Estimated by a model fitted to DFT

When C on As's site next to Ca on B's site in cubic BAs [F-43m] is calculated with ML-estimated HSE06 (remark: shallow levels aren't counted), the (0/-1) level relative to the valence band maximum is 0.68 eV.

We ran estimated HSE06 on the tin–chromium complex (Sn$_\text{Ga}$–Cr$_\text{i}$) in CuAu-type InGaAs$_{2}$ (ordered alloy phase) (remark: shallow levels aren't counted) and found that its (+2/+1) level relative to the valence band maximum is 0.5 eV.

We ran ML-HSE06 on the beryllium–hydrogen complex (Be$_\text{i}$–H$_\text{i}$) in gallium(III) nitride (remark: shallow levels aren't counted) and found that its (+3/+1) level relative to the valence band maximum is 1.44 eV.

We ran surrogate HSE06 on the aluminum–lithium complex (Al$_\text{Ca}$–Li$_\text{Ca}$) in α-calcium fluoride (remark: shallow levels aren't counted) and found that its (+1/0) level relative to the valence band maximum is 1.11 eV.

When Lu on Ga's site next to interstitial Fe in beta-Ga2O3 [C2/m] is calculated with ML-HSE06 (remark: shallow levels aren't counted), the (+1/0) level relative to the valence band maximum is 3.65 eV.

We ran estimated HSE06 on the iron–nitrogen complex (Fe$_\text{i}$–N$_\text{i}$) in silicon (remark: shallow levels aren't counted) and found that its (+1/0) level relative to the valence band maximum is 0.55 eV.

When the magnesium–sulfur complex (Mg$_\text{In}$–S$_\text{O}$) in bixbyite indium sesquioxide is calculated with ML-predicted HSE06 (remark: shallow levels aren't counted), the (+1/-1) level relative to the valence band maximum is 2.14 eV.

When Mn on Zr's site next to interstitial K in HfZrO4 [Pc] (an ordered alloy) is calculated with ML-HSE06 (remark: shallow levels aren't counted), the (-1/-2) level relative to the valence band maximum is 4.36 eV.

When the hydrogen–potassium complex (H$_\text{i}$–K$_\text{i}$) in baddeleyite-type hafnium dioxide is calculated with estimated HSE06 (remark: shallow levels aren't counted), the (+2/0) level relative to the valence band maximum is 3.74 eV.

When Ca on In's site next to Zn on In's site in zinc-blende InP [F-43m] is calculated with surrogate HSE06 (remark: shallow levels aren't counted), the (0/-1) level relative to the valence band maximum is 0.1 eV.

We ran ML-predicted HSE06 on C on S's site next to Cl on S's site in zinc-blende ZnS [F-43m] (remark: shallow levels aren't counted) and found that its (0/-1) level relative to the valence band maximum is 1.25 eV.

We ran ML-HSE06 on the barium–copper complex (Ba$_\text{Cu}$–Cu$_\text{i}$) in cuprite (dicopper oxide) (remark: shallow levels aren't counted) and found that its (+2/0) level relative to the valence band maximum is 1.11 eV.